{"compound": "La(BH4)3", "space_group": "Fm-3c", "method": "ML-r2SCAN shifted to the HSE06 gap", "Abbe value": 36.5}
{"compound": "tetragonal Y₂SrSe₄", "space_group": "I-42d", "method": "ML-r2SCAN+rVV10 shifted to the HSE06 gap", "photon energy hν at the 1 per micron onset of direct absorption [eV]": 2.83}
{"compound": "monoclinic Cu₂Mg₂Ca(021) slab", "space_group": "C2/m", "method": "ML-DFT (r2SCAN)", "scalar surface stress ½ Tr f (positive if tensile) [N/m]": 0.44}
{"compound": "KCeO2", "space_group": "Cm", "method": "ML-r2SCAN+rVV10", "specific heat capacity at constant volume cV (T = 298 K) [kJ/(kg K)]": 0.426}